Properties predicted by machine learning (not simulated directly).

At the ML model of a learned potential level, amorphous Si50Al46Nb4 oxide shows a density of 2.54 g/cm³.

At the ML-r²SCAN level, Tc4LaGe2(0 1 0) (Cmmm, No. 65) shows a work function of 2.17 eV.

At the ML-r²SCAN level, Y6Au5Rh (P4/mbm) shows an energy of formation of -0.91 eV per atom.

According to ML-r2SCAN with HSE06 band edges, the Vac_Te defect in BiLiMg2Te4 (Fmm2, No. 42) (in the growth that favours it most) (remark: further charges may be stable) has a formation energy with Fermi level in mid gap of 1.60 eV.

According to ML-r2SCAN+rVV10, amorphous Zr69Y16Bi15 oxide (remark: a learned potential made the glass) has a density of 6.01 g/cm³.

According to ML-HSE06, Na2LaCsCl6 (R3, No. 146) has a predicted band gap of 6.60 eV.

According to ML-r²SCAN, GaPb2SbO6 (R3, No. 146) (at 300 K) has an isotopically pure lattice thermal conductivity of 2.46 W/(m K).

According to ML-r2SCAN+rVV10, a W(110) coating on ZrO2(110) (polar orthorhombic hafnia structure) (remark: this method failed a lab check) has a work of separation of 2.06 J/m².

At the ML-r²SCAN level, GaCoTb3S7 (P63, No. 173) shows a bulk modulus of 67 GPa.

At the ML-r2SCAN+rVV10 with HSE06 band edges level, Fm-3m Cu(100) on F-43m BAs(110) (remark: this method failed a lab check) shows an electron barrier of 1.38 eV.

At the ML-r²SCAN level, the (100) surface of GeNi4 (I4/m) shows a work function of 4.62 eV.

According to ML-r²SCAN, Nb70W30 glass (remark: a learned potential made the glass) has a density of 11.09 g/cm³.

According to ML-r²SCAN, NbFeO4(1 0 0) (I41md, No. 109) has an ionization potential of 7.26 eV.

According to ML-r²SCAN, Zn2TlMn12Se24 (Pmmm, No. 47) has an energy of formation of -0.68 eV per atom.

According to ML-r²SCAN, Nb79Si11B10 glass (remark: a learned potential made the glass) has a density of 7.65 g/cm³.

According to ML-r2SCAN+rVV10, a CuPd(110) coating on La2SiO5(−101) (X1 oxyorthosilicate structure) (remark: this method failed a lab check) has a work of separation of 1.11 J/m².

According to ML-r2SCAN and r2SCAN+rVV10, Ca2Lu2Si2WO11 (P21212, No. 18) has a static permittivity of 12.7.

According to ML-r2SCAN+rVV10, YScSi3WN8 (Pnma) has a shear modulus of 93 GPa.

At the ML-r2SCAN+rVV10 level, amorphous SiO2-SrO-Al2O3 (molar ratio 88.2:9.2:2.6) (remark: a learned potential made the glass) shows a Young's modulus of 66 GPa.

At the ML-r²SCAN level, crystalline Ni3Ru/a-ZrO2 (remark: a learned potential made the glass) shows a unrelaxed work of separation of 1.61 J/m².

At the ML-r2SCAN+rVV10 level, amorphous As51Sb27Se22 (remark: a learned potential made the glass) shows a formation energy of 0.04 eV/atom.

At the ML-r²SCAN level, V3Rh2Ir3 (Immm) shows a shear modulus of 136 GPa.

According to an ML model of a learned potential, amorphous Te49As26S13Sb12 has a density of 5.24 g/cm³.

At the ML-r2SCAN with HSE06's shift level, amorphous Si0.62Hf0.35Y0.03O1.21N0.52 (remark: a learned potential made the glass; this method failed a lab check) shows a predicted Tauc gap of 4.44 eV.

According to ML-r2SCAN+rVV10, K10O3Br4 (I4/mmm, No. 139) has a mean electron mass of 0.43 electron masses.

According to ML-r²SCAN, PdSb2 on GaAs(001) has an interface energy of 0.92 J/m².

At the ML-r2SCAN+rVV10 level, Pm-3m HoHg(100) on Fm-3m Pd(110) (remark: this method failed a lab check) shows a work of separation of 5.02 J/m².

According to ML-r2SCAN+rVV10 on a learned potential's paths, interstitial Li (Li_i) diffusion in Li2SiTe3 (Cc, No. 9) (ion charge: 1, path: the easiest) has a migration barrier of 0.23 eV.

At the ML-r²SCAN level, In2Mo2C (P63/mmc, No. 194) shows a resistivity at 300 K of 23.2 μΩ cm.

At the ML-HSE06 level, Zr3Y4O12(0 3 1) (P-1, No. 2) (from the bulk band edges) shows an ionization potential of 7.26 eV.

According to an ML model of a learned potential, amorphous Y0.56La0.24Si0.2O1.22N0.25 has a density of 5.03 g/cm³.

According to ML-r2SCAN+rVV10 with HSE06 band edges, the SrMoO4(001)/Ca3Ti2O7(110) heterojunction has a valence offset (film less substrate) of -1.09 eV.